Approximate values from a learned model for materials that may not exist.

Calculations on Li2CdSnSe2S2 [C2] with ML-r²SCAN+rVV10 and r²SCAN yield a hole effective mass including the polaron correction of 1.1 m_e. Calculations on ScSr3Au [No. 8] with ML-r2SCAN meta-GGA yield a θD of 150 K. Calculations on Ga2HgTe7 [No. 15] (for T = 300 K) with ML-r2SCAN meta-GGA yield a lattice thermal conductivity of a polycrystal with 100 nm grains of 0.5 W m⁻¹ K⁻¹. With ML-r²SCAN+rVV10, we obtain for UPa2BiS8 [R-3m] a plasma frequency along the direction where it is lowest of 0.4 eV.